Surrogate-model predictions

Compound  Symmetry  Case  Method  Remark  Result
monoclinic hafnium dioxide  P2<sub>1</sub>/c  Fe<sub>i</sub>–Sr<sub>Hf</sub>  ML-predicted HSE06  shallow levels aren't counted  trap depth E<sub>c</sub> − E<sub>t</sub> (+1/0) 3.29 eV
α-aluminium oxide  R-3c  Be<sub>i</sub>–C<sub>Al</sub>  ML-estimated HSE06  -  binding energy of the complex (Fermi energy at mid-gap, > 0 is attractive) 1.78 eV